Machine-learning estimates, not calculations

Calculations on a film of ZnIn2Se4 (001) [I-4] on BaMoO4 (001) [I41/a] with ML-r2SCAN+rVV10 yield an ideal work of separation of 0.63 J/m².
With ML-r2SCAN+rVV10, we obtain for a film of Pt2Si (100) [I4/mmm] on YZn (100) [Pm-3m] an ideal work of separation of 3.74 J/m².
Calculations on a film of V8N (110) [P42/mnm] on GeTe (110) [Fm-3m] with ML-r2SCAN+rVV10 (remark: this method failed a lab check: work of separation) yield an ideal work of separation of 2.94 J/m².
With ML-r2SCAN+rVV10, we obtain for P6/mmm ThIr5(0001) on Fm-3m Co2FeAl(111) an ideal work of separation of 4.82 J/m².